ML estimates for known or invented materials:

1. ordered Na0.75Li0.25BeSb (P-3m1), hydrogen at an interstitial site (H_{i}): an ML model of the study of a defect (r2SCAN, against HSE06's band edges) (remark: further charges may be stable) defect's formation energy in mid-gap, under the growth that favours it 0.99 eV
2. Mg (0001)/1L MoSSe (S side down) contact: ML-r2SCAN+rVV10 with HSE06 band edges (remark: this method failed a lab check) electron barrier 0.30 eV
3. Ac2Ta2S7Cl2 (C2/m): ML-r²SCAN hole mass 1.14 m_e
4. KCuCl3 (P42/mbc): ML-r2SCAN+U predicted band gap 1.13 eV
5. Au (001) on top of CeO2 (111): ML-r2SCAN+rVV10 with HSE06 band edges electron barrier 0.95 eV
6. C2/c MgGeO3(110) on Cmc21 Al4CO4(010): ML-r2SCAN+rVV10 (remark: this method failed a lab check) work of separation 1.19 J/m²
7. crystalline V3Ni on amorphous ZrO2: ML-r²SCAN (remark: a learned potential made the glass; this method failed a lab check) effective work function 3.79 eV
8. hexagonal BN (0001)/tetragonal PtS (101) junction, lattice match 2: ML-r2SCAN+rVV10 with HSE06 band edges valence offset (film less substrate) -1.13 eV
9. Y3AmS6 (P21/m): ML-r²SCAN formation energy -2.32 eV/atom
10. CaAlP12ON21 (P21/m): ML-r2SCAN+rVV10 formation energy -0.81 eV/atom
11. cementite-type Cr3C (011)/tetragonal ThOTe (001): ML-r2SCAN+rVV10 with HSE06 band edges (remark: this method failed a lab check) electron barrier -0.17 eV
12. bilayer ZrTeS: ML-r2SCAN+rVV10 (remark: this method failed a lab check) work of separation 0.283 J/m²